Properties predicted by machine learning (not simulated directly):

trigonal MgGeTeO₆ (0001) (P3̄1c) was studied in ML-r2SCAN, where its IP equals 7.17 eV. orthorhombic Mg₅Al₆O₁₄ (010) (Cmc2₁) was studied in ML-r2SCAN, where its IP equals 6.41 eV. Within ML-r2SCAN+rVV10, the (010) surface of Cu2ZnGeS4 (Pc) is found to have an IP of 5.31 eV. cubic LiFeSe₂ (110) (P2₁3) was studied in ML-r2SCAN, where its IP equals 5.69 eV. cubic LaF₃ (211) (Pm3̄n) was studied in ML-r2SCAN, where its IP equals 8.52 eV. orthorhombic Ba₂ZnTeS₅ (110) (Cmc2₁) was studied in ML-r2SCAN+rVV10, where its IP equals 4.83 eV. Within ML-r2SCAN+rVV10, the (111) surface of Y3Si6N11 (P4bm) is found to have an IP of 4.88 eV. triclinic Na₈Au₂Te₅Cl₃₀ (011̄) (P1̄) was studied in ML-r2SCAN, where its IP equals 7.14 eV. Within ML-r2SCAN, monoclinic CeTi₃Sn₆Ge₂O₂₄ (201) (C2/m) is found to have an IP of 7.57 eV. orthorhombic RbCa₂IO₆ (013) (Pnnm) was studied in ML-r2SCAN, where its IP equals 4.75 eV. rhombohedral LaAgO₂ (011̄2) (R3̄m) was studied in ML-r2SCAN, where its IP equals 4.80 eV. trigonal HfTi₂O₆ (101̄1) (P3̄1m) was studied in ML-r2SCAN, where its IP equals 7.52 eV. Within ML-r2SCAN, orthorhombic Sr₃B₁₄F₆ (001) (Cmcm) is found to have an IP of 4.11 eV. Within ML-r2SCAN+rVV10, the (102) surface of Y2Si2O7 (P21/m) is found to have an IP of 6.76 eV. orthorhombic Cu₂GeS₃ (100) (Fdd2) was studied in ML-r2SCAN, where its IP equals 5.23 eV. Within ML-r2SCAN+U+rVV10, trigonal RbFeMo₂O₈ (0001) (P3̄) is found to have an IP of 6.38 eV.